Estimates, from a fitted model

# ML-estimated fundamental gap [eV]; ML-estimated optical dielectric constant; ML-estimated Vickers hardness H_V [GPa]
Tb<sub>0.05</sub>Dy<sub>2.95</sub>Al<sub>0.5</sub>SiS<sub>7</sub> = 2.6, 6.2, 4.61
ScAg(CO<sub>3</sub>)<sub>2</sub> = 4.4, 3.15, 3.05
TiBi<sub>4</sub>Se<sub>4</sub>O<sub>4</sub> = 0.52, 13.6, 1.81
NaAg5(PS4)2 = 2.5, 5.7, 1.45
Fe<sub>2</sub>GeSe<sub>4</sub> = 0.58, 10.8, 2.32
CoH0.5Cs1.5O2 = 2.5, 3.14, 2.46
RbZn<sub>2</sub>InBr<sub>2</sub>O<sub>3</sub> = 4.4, 2.88, 2.11
ZrPO4 = 4.0, 3.26, 12.0
CsSnBr<sub>1.32</sub>O<sub>1.68</sub> = 3.4, 3.06, 1.42
Cu2.85Ni0.15Cd2In3S8 = 1.7, 6.7, 2.42
BaCuHoO<sub>5</sub>Yb = 2.6, 4.75, 7.9
YSbS<sub>2</sub>O = 1.3, 10.8, 2.46
Pb<sub>3</sub>Cd<sub>2</sub>O<sub>8</sub> = 1.9, 5.1, 4.05
Pb<sub>3</sub>PO<sub>4</sub>F<sub>3</sub> = 4.3, 3.55, 2.32
LiZn<sub>0.7</sub>Mg<sub>0.3</sub>P = 2.0, 7.8, 6.6
NaZn<sub>2</sub>AlS<sub>4</sub> = 3.9, 4.38, 2.60